1. LaLu4CoS3N5 (P-1), Sb on Lu's site: ML-HSE06 (remark: further charges may be stable) transition level above valence band (+1/0) 0.7 eV